Estimates, from a fitted model

# ML-estimated melting point [kelvins]; ML-estimated volume per atom [Å³ per atom]
TlRbS2: 896 29
Ni0.8Co2.2: 1656 11.0
AuZr: 1896 19.6
HTcO4: 491 12.9
GdTm: 1585 31
Cd3TeSe2: 1399 30
In4BaGe4SO18: 1516 13.6
DyTeCl: 1478 31
Pm-3m CaSb: 1517 31